The ML-estimated bulk modulus of Ga2 K4 Te5 at room temperature is 14.5 GPa.
Keep in mind that the ML-estimated bulk modulus of B2 Co2 Sm1 is 124 GPa.
One useful number: Sr2OBr2 has an ML-estimated high-frequency dielectric constant of 3.0.
The ML-estimated forbidden gap of Cu1.92O0.9N0.1746F0.0054 (room temperature) is 2.2 electron volts.
Under ambient conditions, As1 Cu1 O1 Se1 has an ML-estimated room-temperature thermal conductivity of 0.99 W/(m K).
Bear in mind that Cs0.85Rb0.15Ag3Se2 has an ML-estimated energy gap of 0.67 eV.
Cu4 Ge12 La1 [Im-3] has a room-temperature ML-estimated bulk modulus of 94 gigapascals.
The ML-estimated direct gap of Cu1 In2 S4 is 0.55 electronvolts (room temperature).
The ML-estimated band gap shown by Zn0.05Ga0.95Sb0.78Te0.22 is 1.07 eV.
Key facts about Y0.17Sc0.83BO3
• ML-estimated linear thermal expansion coefficient: 3.1 10⁻⁶/K
props['Ag2HgGeSe4']['ML-estimated band gap E_g'] = '0.62 electron-volts'
The ML-estimated smallest direct gap of Na1 P1 Se2 (P2_1/c) is generally given as 1.84 eV.